# Output of a DFT surrogate for real and hypothetical materials (not calculations)

ML-r2SCAN+rVV10 gives PdAl2Se4 (Pccm) a predicted band gap of 1.06 eV. ML-r2SCAN with HSE06's shift gives amorphous SiO2-GeO2-Al2O3-B2O3 (molar ratio 42.4:36.4:13.3:7.9) (remark: a learned potential made the glass; this method failed a lab check) a predicted Tauc gap of 5.44 eV. ML-r2SCAN meta-GGA predicts that Al12As15B2Ga2Te (I-43m, cubic) has a predicted band gap of 0.00 eV. ML-DD-RSH-CAM gives O-site F (F_{O}) in Ba5O15Ta4 (P-3m1, trigonal) (remark: further charges may be stable) a transition level above valence band (+1/0) of 5.23 eV. ML-r2SCAN meta-GGA gives Pd4Sn (I4/m, tetragonal) a phonon-limited resistivity at 300 K of 5.8 μΩ cm. ML-r2SCAN with HSE06 band edges gives VNi2Ga on AlGaSb2(110) (remark: this method failed a lab check) an electron barrier of 0.31 eV. ML-r2SCAN+rVV10 with HSE06 band edges predicts that Ag vacancy in La3Ag3Bi4 (I-43d) (remark: further charges may be stable) has a transition level above valence band (0/-1) of 0.00 eV. ML-r2SCAN meta-GGA gives an AlCuLi4(1 0 0) slab (C2/m, monoclinic) an adsorption energy of H by r2SCAN of -0.61 eV.